formula; symmetry; system; method; remark; result
Sr2Ge (001) [Pnma] covered by TiAl (101) [P4/mmm]; -; -; ML-r2SCAN+rVV10 with HSE06 band edges; this method failed a lab check; electron barrier 0.39 eV
Re3RbC12Cl4O16; P2_1/c, #14; paired Cl-on-C and C-on-Cl antisites, charge: 0; ML-r2SCAN meta-GGA; -; energy to exchange two nearby atoms 3.19 eV
a-Al2O3/LaIn interface; -; -; ML-r2SCAN meta-GGA; a learned potential made the glass; unrelaxed work of separation 2.39 J/m²
PtSi–AlSb (110) interface; -; -; ML-r2SCAN meta-GGA; -; interface energy 0.30 J/m²